Estimates, from a fitted model

Columns: ML-estimated forbidden gap [electronvolts]; ML-estimated heat conductivity [W/(m K)]
CsErTe2: 2.42 1.22
KEuSnS₃.₇₆O₀.₂₄: 1.63 1.17
RbGeCl₂.₇Br₀.₃: 3.53 0.501
K4BaGa2SiSe8: 2.66 0.64
KBaSe₂: 1.90 1.47
ScCuRhO4: 1.59 4.82
Ge0.06Te0.2Pb0.94S0.8: 0.55 0.76
Ba₀.₉Ca₁.₁MgTeO₆: 4.19 2.94